Surrogate-model predictions

Within estimated r²SCAN+rVV10, hexagonal V2GaC(10-10) on cubic HfRu(110) is found to have a work of separation W_sep of 2.58 J/m^2. Within estimated r²SCAN+rVV10, cubic LuMg(100) on cubic NbIr3(100) is found to have a work of separation W_sep of 5.06 J/m^2. Within estimated r²SCAN+rVV10, cubic Cs(111) on cubic Cr(111) is found to have a work of separation W_sep of 0.63 J/m^2. orthorhombic BiVO4(010) on orthorhombic MgGeN2(100) was studied in estimated r²SCAN+rVV10, where its work of separation W_sep equals 1.32 J/m^2. R-3m Sr2NI(0001) on Pnma SrY2O4(100) was studied in estimated r²SCAN+rVV10, where its work of separation W_sep equals 0.24 J/m^2. tetragonal Mo2N(100) on orthorhombic HfSi(001) was studied in estimated r²SCAN+rVV10, where its work of separation W_sep equals 3.03 J/m^2. Within estimated r²SCAN+rVV10, monoclinic NbAs2(001) on cubic Na(110) is found to have a work of separation W_sep of 1.77 J/m^2. tetragonal TaMoN(001) on tetragonal KAlF4(001) was studied in estimated r²SCAN+rVV10 (remark: this method failed a lab check: work of separation), where its work of separation W_sep equals 0.21 J/m^2. Within estimated r²SCAN+rVV10, cubic NiSi2(111) on orthorhombic SrSn(001) is found to have a work of separation W_sep of 1.36 J/m^2. Within estimated r²SCAN+rVV10, Pnma HfSi(110) on Cmcm DyCl3(021) (remark: this method failed a lab check: work of separation) is found to have a work of separation W_sep of 0.74 J/m^2. Within estimated r²SCAN+rVV10, cubic Th3P4(110) on cubic Cu2O(110) is found to have a work of separation W_sep of 2.75 J/m^2. Within estimated r²SCAN+rVV10, tetragonal TiAl3(101) on orthorhombic ZrGe2(010) is found to have a work of separation W_sep of 3.01 J/m^2. hexagonal Zr2InN(0001) on cubic SrPd2(110) was studied in estimated r²SCAN+rVV10, where its work of separation W_sep equals 3.36 J/m^2. Within estimated r²SCAN+rVV10, Pm-3n Mo3Ge(111) on P-3m1 La2O2S(0001) (remark: this method failed a lab check: work of separation) is found to have a work of separation W_sep of 2.48 J/m^2. cubic TiRu(100) on orthorhombic Cs2P3(001) was studied in estimated r²SCAN+rVV10 (remark: this method failed a lab check: work of separation), where its work of separation W_sep equals 0.64 J/m^2. Within estimated r²SCAN+rVV10, hexagonal Ru(0001) on orthorhombic CaSO4(100) (remark: this method failed a lab check: work of separation) is found to have a work of separation W_sep of 0.59 J/m^2. Within estimated r²SCAN+rVV10, cubic YMg(100) on SiO2(110) (I-42d) (remark: this method failed a lab check: work of separation) is found to have a work of separation W_sep of 2.69 J/m^2. Within estimated r²SCAN+rVV10, cubic TmN(100) on tetragonal SnO2(110) is found to have a work of separation W_sep of 1.29 J/m^2. Within estimated r²SCAN+rVV10, orthorhombic SrSn(010) on rhombohedral B(10-11) (remark: this method failed a lab check: work of separation) is found to have a work of separation W_sep of 1.71 J/m^2. orthorhombic Cu3Ge(001) on cubic Th(100) was studied in estimated r²SCAN+rVV10, where its work of separation W_sep equals 2.86 J/m^2. tetragonal Si3Ge(112) [diamond structure (110)] on orthorhombic YScO3(100) was studied in estimated r²SCAN+rVV10, where its work of separation W_sep equals 1.87 J/m^2. Within estimated r²SCAN+rVV10, cubic Al(111) on cubic TbMg(110) is found to have a work of separation W_sep of 1.85 J/m^2. Within estimated r²SCAN+rVV10, Zr(0001) on top of NaF(110) (remark: this method failed a lab check: a work of adhesion's change between two substrates) is found to have a work of separation W_sep of 1.01 J/m^2. Within estimated r²SCAN+rVV10, tetragonal TaMoN(001) on cubic K2SnCl6(100) (remark: this method failed a lab check: work of separation) is found to have a work of separation W_sep of 0.43 J/m^2. cubic V(110) on hexagonal InGaO3(0001) was studied in estimated r²SCAN+rVV10 (remark: this method failed a lab check: work of separation), where its work of separation W_sep equals 3.9 J/m^2. hexagonal YGa2(11-20) on tetragonal Mo5Ge3(100) was studied in estimated r²SCAN+rVV10, where its work of separation W_sep equals 2.18 J/m^2. Within estimated r²SCAN+rVV10, tetragonal Zr2Si(001) on cubic BaNbO3(100) is found to have a work of separation W_sep of 2.97 J/m^2. I4/m Nb4N5(100) on Pnma Pt2Ge3(100) was studied in estimated r²SCAN+rVV10, where its work of separation W_sep equals 1.99 J/m^2. cubic AuZn(100) on tetragonal Ti5Si4(001) was studied in estimated r²SCAN+rVV10, where its work of separation W_sep equals 2.97 J/m^2. Within estimated r²SCAN+rVV10, hexagonal ThNi2(10-10) on tetragonal Nb5Se4(100) is found to have a work of separation W_sep of 1.61 J/m^2. tetragonal TaO2(101) on cubic LaNi2(111) was studied in estimated r²SCAN+rVV10, where its work of separation W_sep equals 1.8 J/m^2. Within estimated r²SCAN+rVV10, monoclinic TaSe3(10-1) on orthorhombic Fe3Al2Si4(001) is found to have a work of separation W_sep of 1.58 J/m^2.